Machine-learning estimates, not calculations

zincblende GeSi, pair made of substitutional O on the Ge site and substitutional As on the Si site, ordered alloy
functional: surrogate HSE06
association energy (positive if bound) for As$_\text{Si}^{+}$ + O$_\text{Ge}^{2-}$ → (As$_\text{Si}$–O$_\text{Ge}$)$^{-}$: 1.66 eV

2H-MoS2 in P63/mmc, F on S's site next to I on S's site
functional: ML-estimated HSE06
association energy (positive if bound) for neutral pair from neutral constituents: 0.91 eV

zircon-type HfO$_4$Si, pair made of substitutional Zr on the Hf site and Si on the Hf site
functional: surrogate HSE06
association energy (positive if bound) for Si$_\text{Hf}^{0}$ + Zr$_\text{Hf}^{0}$ → (Si$_\text{Hf}$–Zr$_\text{Hf}$)$^{0}$: 0.03 eV

diamond cubic Si in Fd-3m, O on Si's site next to Pt on Si's site
functional: ML-predicted HSE06
association energy (positive if bound) for O$_\text{Si}^{0}$ + Pt$_\text{Si}^{-}$ → (O$_\text{Si}$–Pt$_\text{Si}$)$^{-}$: 1.92 eV

θ-Al$_2$O$_3$ in C2/m, No. 12, pair made of substitutional Se on the O site and substitutional I on the O site
functional: ML-estimated HSE06
association energy (positive if bound) for neutral pair from neutral constituents: 0.54 eV

tetragonal rutile O$_2$Sn, pair made of substitutional In on the Sn site and substitutional Ba on the Sn site
functional: ML-predicted HSE06
association energy (positive if bound) for Fermi energy at mid-gap: 0.04 eV

4H-CSi, pair made of substitutional N on the Si site and substitutional Hf on the Si site
functional: estimated HSE06
association energy (positive if bound) for Hf$_\text{Si}^{0}$ + N$_\text{Si}^{-}$ → (Hf$_\text{Si}$–N$_\text{Si}$)$^{-}$: 0.9 eV

cubic InP in F$\bar{4}$3m, No. 216, pair made of substitutional Lu on the In site and substitutional Ca on the In site
functional: ML-predicted HSE06
association energy (positive if bound) for neutral pair from neutral constituents: -0.03 eV

ZrSiO4 in I41/amd, La on Si's site next to Sr on Zr's site
functional: ML-estimated HSE06
association energy (positive if bound) for La$_\text{Si}^{0}$ + Sr$_\text{Zr}^{2-}$ → (La$_\text{Si}$–Sr$_\text{Zr}$)$^{2-}$: 0.45 eV

wurtzite AlN in P6$_3$mc, No. 186, pair made of substitutional Te on the N site and substitutional Li on the Al site
functional: surrogate HSE06
association energy (positive if bound) for Li$_\text{Al}^{-}$ + Te$_\text{N}^{+}$ → (Li$_\text{Al}$–Te$_\text{N}$)$^{0}$: 2.73 eV

2H-WS2 in P63/mmc, Ta on W's site next to interstitial vanadium (V, which isn't a vacancy)
functional: ML-HSE06
association energy (positive if bound) for Fermi energy at mid-gap: 1.05 eV

quartz (O$_2$Si) in P3$_2$21, No. 154, pair made of substitutional S on the O site and substitutional Ag on the Si site
functional: ML-predicted HSE06
association energy (positive if bound) for Ag$_\text{Si}^{+}$ + S$_\text{O}^{2+}$ → (Ag$_\text{Si}$–S$_\text{O}$)$^{3+}$: 6.92 eV

wurtzite OZn, pair made of F in an interstitial position and substitutional Sn on the Zn site
functional: ML-HSE06
association energy (positive if bound) for Sn$_\text{Zn}^{2+}$ + F$_\text{i}^{-}$ → (Sn$_\text{Zn}$–F$_\text{i}$)$^{+}$: 1.2 eV

beta-Ga$_2$O$_3$, pair made of interstitial Ga and substitutional Ge on the Ga site
functional: ML-estimated HSE06
association energy (positive if bound) for Ge$_\text{Ga}^{+}$ + Ga$_\text{i}^{+}$ → (Ge$_\text{Ga}$–Ga$_\text{i}$)$^{2+}$: -0.15 eV

2H-Se$_2$W, pair made of Na in an interstitial position and substitutional P on the Se site
functional: estimated HSE06
association energy (positive if bound) for Fermi energy at mid-gap: 0.53 eV

rhombohedral perovskite AlLaO$_3$, pair made of substitutional Si on the Al site and substitutional Lu on the La site
functional: ML-predicted HSE06
association energy (positive if bound) for Lu$_\text{La}^{+}$ + Si$_\text{Al}^{+}$ → (Lu$_\text{La}$–Si$_\text{Al}$)$^{2+}$: -0.11 eV